Sn$_8$(SCN)$_7$(SeCN)F$_8$ (Cm), at T = 300 K by ML-r²SCAN+rVV10 -> phonon frequency at which cumulative κ$_{lat}$ reaches 50% of the total 26.9 1/cm